Values estimated by a neural network for real and hypothetical materials

With ML-r2SCAN with HSE06 band edges, we obtain for Co on Li's site in Li3In2(PO4)3 in R-3 (remark: further charges may be stable) an E(0/-) - E_VBM of 5.53 eV. With ML-HSE06, we obtain for a fluorine vacancy (VF) in thallium tetrafluoroaluminate in I4/mcm (remark: further charges may be stable) an E(0/-) - E_VBM of 4.57 eV. Calculations on K vacancy in KCdP3O9 in Pnma with ML-r2SCAN with HSE06 band edges (remark: further charges may be stable) yield an E(0/-) - E_VBM of 1.64 eV. Calculations on hydrogen at an interstitial site (H_i) in NaAu(IO3)4 in P1 with ML-HSE06 (remark: further charges may be stable) yield an E(0/-) - E_VBM of 3.00 eV. Calculations on an oxygen interstitial (O_i) in divanadium pentoxide in C2/m with ML-r2SCAN with HSE06 band edges (remark: further charges may be stable) yield an E(0/-) - E_VBM of 2.32 eV. With ML-HSE06, we obtain for magnesium on the aluminum site (MgAl) in ZnAlSbTe in R3m (remark: further charges may be stable) an E(0/-) - E_VBM of 0.03 eV. With ML-HSE06, we obtain for Al on Sn's site in MgSnN2 in I-42d (remark: further charges may be stable) an E(0/-) - E_VBM of 0.55 eV. With ML-HSE06, we obtain for nickel on the magnesium site (NiMg) in zinc-blende magnesium monosulfide (remark: further charges may be stable) an E(0/-) - E_VBM of 3.19 eV. Calculations on interstitial Be in CaBe2Se3 in Cc with ML-DD-RSH-CAM (remark: further charges may be stable) yield an E(0/-) - E_VBM of 3.26 eV. Calculations on nitrogen on the sulfur site (NS) in stannic sulfide in I-42d with ML-r2SCAN with HSE06 band edges (remark: further charges may be stable) yield an E(0/-) - E_VBM of 1.40 eV. Calculations on O vacancy in PdCrO4 in C2/c with ML-HSE06 (remark: further charges may be stable) yield an E(0/-) - E_VBM of 1.76 eV. Calculations on a sulfur vacancy (VS) in C4H6ON2S2 in P-1 with ML-r2SCAN+rVV10 with HSE06 band edges (remark: further charges may be stable) yield an E(0/-) - E_VBM of 3.42 eV.